{"formula": "P213 FeSi(110) on Fm-3m BaF2(110)", "xc": "ML-r2SCAN+rVV10 with HSE06 band edges", "valence offset (film less substrate) [eV]": 4.85}
{"formula": "La2Sc2GeTe7(100) surface", "sg": "P2_1/m", "xc": "ML-r2SCAN+rVV10", "surface energy [J/m2]": 0.47}
{"formula": "Tl5Os3Cl12", "sg": "P-62m", "xc": "ML-r2SCAN+rVV10", "formation energy [eV/atom]": -0.88}
{"formula": "glassy Sn48Ge12As6Te34 (at.%)", "xc": "ML-r2SCAN with HSE06's shift", "remark": "a learned potential made the glass; this method failed a lab check", "estimated Tauc gap [eV]": 0.27}